Estimates, from a fitted model

For each compound: ML-estimated band gap [eV]; ML-estimated bulk modulus [GPa]; ML-estimated high-frequency dielectric constant; ML-estimated thermal conductivity κ [W m⁻¹ K⁻¹]
BaTeO$_{4}$·H$_{2}$O 3.77 55 3.08 1.70
Sr$_{7}$S$_{4}$O$_{2}$F$_{2}$ 3.93 60 3.77 2.02
BiLu$_{2}$GdO$_{6}$ (Pnma, #62) 3.26 133 4.79 1.30
In$_{4}$GdP$_{12}$ 1.02 66 12.1 2.35
GeSb$_{1.98}$P$_{0.02}$ 0.43 42.2 22.4 5.5
Zn$_{7}$Si$_{4}$ 0.89 77 16.6 8.6
CsBr$_{0.95}$Cl$_{0.05}$ (Pm$\bar{3}$m, #221) 7.09 15.9 2.75 0.79
CuIn$_{0.7}$Zn$_{0.3}$Se$_{2}$ 1.12 59 8.0 2.74
SmFe0.6As0.4S3 0.98 68 8.0 1.08
S$_{5}$SbSeTlZr$_{2}$ 1.31 31.9 8.3 1.04
La$_{0.9}$Ti$_{1.1}$N$_{0.66}$O$_{2.28}$ 1.68 162 7.0 3.12
Mn$_{4}$Sb$_{2}$O$_{9}$ 2.71 148 3.96 4.56
LaTi0.08Sn0.92AsO 0.62 63 11.3 1.81
InSe0.92Te0.08 1.22 33.0 8.2 2.20
TbCrO2.7Bi0.3 1.67 154 5.6 2.38
Ti$_{3}$LuK$_{3}$O$_{9}$ 3.53 95 3.86 2.08
CuAl$_{0.63}$Ga$_{0.37}$Te$_{2}$ 1.63 52 8.4 3.93
GaAs0.4Sb0.6 0.72 65 13.4 11.3
SmBe2Se6 1.61 53 7.5 1.56
NbTmBa$_{2}$O$_{6}$ 3.79 149 4.43 3.15
CaNb$_{0.9}$Rh$_{0.1}$O$_{3}$ 1.96 153 4.89 1.86
Tl$_{4}$SnTe$_{2.9}$O$_{0.1}$ 0.23 27.2 22.0 0.460
NaPSe$_{2}$ 2.07 21.4 5.9 1.50
Sr$_{2}$C$_{5}$N$_{8}$ (Cc, #9) 4.49 50 3.20 4.35
Lu$_{0.92}$Er$_{0.08}$VO$_{4}$ 3.74 145 3.99 6.9
Ca$_{0.3}$Ba$_{0.7}$Be$_{2}$As$_{2}$ 0.97 63 9.5 3.40
Ag$_{2}$BeGeSe$_{4}$ 2.00 57 7.2 0.62
Mg$_{0.1}$Mn$_{0.9}$GeN$_{2}$ 2.73 163 5.5 12.6
Mg(BaP)2 1.37 39.8 7.6 1.22
Cs$_{0.9}$Rb$_{0.1}$GdSiS$_{4}$ 3.86 26.7 4.67 0.96
La$_{0.79}$Dy$_{0.21}$VO$_{4}$ 3.40 108 4.06 3.81
In$_{4}$SrSe$_{7}$ 2.03 32.8 6.6 0.70